Surrogate-model predictions

## yttrium disilicide (11-20) [P6/mmm] grown on potassium iodide (110) [Fm-3m]
ML-estimated r²SCAN+rVV10 results
remark: this method failed a lab check: work of separation
interfacial work of separation: 0.44 J m-2

## palladium ditelluride (0001) [P-3m1] grown on Ru2Si(001) [Pnma]
ML-estimated r²SCAN+rVV10 results
interfacial work of separation: 2.05 J m-2

## lutetium tantalate (010) [P2/c] grown on RbLuO2(10-14) [R-3m]
ML-estimated r²SCAN+rVV10 results
interfacial work of separation: 0.93 J m-2

## scandium monosilicide (010) [Cmcm] grown on molybdenum diboride (10-14) [R-3m]
ML-estimated r²SCAN+rVV10 results
interfacial work of separation: 2.51 J m-2

## Zr-terminated calcium zirconate (010) with a platinum(001) overlayer
ML-estimated r²SCAN+rVV10 results
remark: this method failed a lab check: a work of adhesion's change between two substrates
interfacial work of separation: 1.85 J m-2

## NdMg2(111) [Fd-3m] grown on lutetium(0001) [P63/mmc]
ML-estimated r²SCAN+rVV10 results
interfacial work of separation: 2.25 J m-2

## P63/mmc Be(0001) on Cmmm BiTi8O7(010)
ML-estimated r²SCAN+rVV10 results
interfacial work of separation: 1.78 J m-2

## SrTiN2(001) [P4/nmm] grown on strontium titanate (100) [Pm-3m]
ML-estimated r²SCAN+rVV10 results
interfacial work of separation: 3.23 J m-2

## antimony(0001) [R-3m] grown on copper(110) [Fm-3m]
ML-estimated r²SCAN+rVV10 results
interfacial work of separation: 1.36 J m-2

## platinum silicide (100) [Pnma] grown on SrCuAs(10-10) [P63/mmc]
ML-estimated r²SCAN+rVV10 results
remark: this method failed a lab check: work of separation
interfacial work of separation: 1.69 J m-2

## tungsten(111) [Im-3m] grown on indium monotelluride (111) [Fm-3m]
ML-estimated r²SCAN+rVV10 results
interfacial work of separation: 2.75 J m-2

## LaMg2(110) [Fd-3m] grown on Pt2Ge3(100) [Pnma]
ML-estimated r²SCAN+rVV10 results
interfacial work of separation: 3.01 J m-2